Estimates, from a fitted model

Example 2.3. Au2Y has an ML-estimated melting point of 2000 K.
Datasheet — CdGeP4Tl2
ML-estimated melting point ........ 980 K